| crystal | symmetry | case | functional | result |
|---|---|---|---|---|
| K4Rb3GaSeS4 | R3m | - | ML-r2SCAN+rVV10 | net spin moment 0.000 μB per atom |
| Hf5Pb2B8 | R-3m | - | ML-DFT (r2SCAN) | imaginary dielectric function ε_2 (interband only) at 1.5 eV 23.2 |
| FrBa2ZnCO3F5 | P-6m2 | - | ML-DFT (r2SCAN) | m_e* along c 0.57 m0 |
| Be2ZnSe2S | Cmc2_1 | - | ML-DFT (r2SCAN) | longitudinal g_max 16 mV m/N |
| YSi (111) [Cmcm]/Ag2O3 (010) [Fdd2] | - | - | ML-r2SCAN+rVV10 | shortest film–substrate distance 1.73 Å |
| ordered Hf1.5Ti1.5TaO8 | P-4 | - | ML-r2SCAN and HSE06 | longitudinal g_max 8 mV m/N |
| LiSnP | R3m | - | ML-hybrid DFT (HSE06) | bandgap calculated with spin–orbit coupling (SOC) 1.04 eV |
| Gd2TiO5 | Pnma | at 300 K | ML-DFT (r2SCAN) | median τ_ph (heat carriers) 23.1 ps |